Machine-learning estimates, not calculations

Calculations on nitrogen hopping via vacancies in In2O3 [Ia-3] (bixbyite, on O's site, paired with a vacancy of O, charge +3) with surrogate r2SCAN yield a long-range migration barrier of 1.45 eV. With ML-predicted HSE06, we obtain for C migration by the vacancy mechanism in ZrO2 [P21/c] (monoclinic, on O's site, paired with a vacancy of O, charge +2) a kinetic barrier to long-range diffusion of 2.16 eV. With surrogate r2SCAN, we obtain for vacancy-assisted Pt on N sites (with V_N) in rock-salt ZrN a rate-limiting migration barrier of 4.17 eV. With ML-estimated HSE06, we obtain for substitutional Te on the As sublattice diffusing with a As vacancy carrying total charge 0 in GaAs [F-43m] (zinc-blende) an activation energy for migration of 2.98 eV. With ML-predicted r2SCAN, we obtain for C substituting O and migrating via a O vacancy in the -2 charge state in β-Ga2O3 a migration enthalpy of 3.84 eV. With estimated r2SCAN, we obtain for the +1 state of mobile interstitial Bi in C (diamond-cubic) a migration barrier of 4.76 eV. Calculations on the B interstitial carrying total charge +3 in zinc-blende ZnTe with surrogate HSE06 yield a migration barrier of 1 eV. With surrogate HSE06, we obtain for the -2 state of substitutional Sn on the Si sublattice diffusing with a Si vacancy in SiC [F-43m] (3C) a migration barrier of 3.76 eV. With ML-predicted r2SCAN, we obtain for Ta on the Ge site paired with a Ge vacancy in charge state +2 in Ge (diamond-cubic) a migration enthalpy of 1.56 eV. With ML-predicted r2SCAN, we obtain for Si substituting Cd and migrating via a Cd vacancy in the -2 charge state in CdTe [F-43m] (zinc-blende) a migration barrier of 1.66 eV. With estimated HSE06, we obtain for Co migration by the interstitial mechanism in InGaAs2 [P-4m2] (ordered zinc-blende, charge +2) a kinetic barrier to long-range diffusion of 0.5 eV. Calculations on interstitial Pd diffusion in BeO [P63mc] (wurtzite, charge +2) with estimated r2SCAN yield a migration enthalpy of 1.55 eV. Calculations on the +1 state of Ga interstitial in ZnSe [F-43m] (zinc-blende) with ML-r2SCAN yield a migration enthalpy of 0.99 eV. With estimated r2SCAN, we obtain for Sn atom at an interstitial site, q = +1 in WS2 [P63/mmc] (bulk 2H) a rate-limiting migration barrier of 1.34 eV. With estimated r2SCAN, we obtain for the C interstitial with charge 0 in GeO2 [P3121] (α-quartz) a kinetic barrier to long-range diffusion of 2.25 eV. Calculations on Ca on Cu moving with a neighbouring V_Cu in Cu [Fm-3m] (fcc) with ML-r2SCAN yield a migration enthalpy of 1.06 eV.